Estimates, from a fitted model

# ML-estimated bandgap [eV]; ML-estimated formation enthalpy [eV per atom]; ML-estimated volume modulus [gigapascals]; ML-estimated highest phonon frequency [cm^-1]
CuSiB₆, 1.82, -0.02, 165, 982
MgGeP₂, 2.08, -0.41, 71, 404
AgCoO₃, 0.64, -0.68, 109, 654
AgBr0.95Cl0.05, 2.61, -0.51, 39.1, 103
I4/mmm Ba3B2F2O5, 5.84, -3.3, 65, 1407
PbBi₅KO₉, 2.58, -1.3, 37.1, 632
EuErCu₀.₉Ag₀.₁S₃, 1.95, -1.9, 60, 293
Al₁.₂Yb₀.₈S₃, 2.25, -1.7, 65, 476
La₀.₈₅Ce₀.₁₅P₃O₉, 7.43, -2.9, 65, 1276
NdRbCdTe3, 1.78, -1.2, 20.6, 163
Ca4PrB2.7N0.3O10, 5.46, -3.2, 101, 1407
Ag4SeI2, 1.27, -0.23, 31.5, 192
MgK₂O₆, 2.78, -1.3, 36.9, 1011
CrSiS3, 1.65, -0.9, 40.4, 636
CdBa₃Ge₇As₆P₂, 0.95, -0.49, 48.6, 338
CuIn₃Cs₂Se₆, 1.66, -0.9, 24.7, 242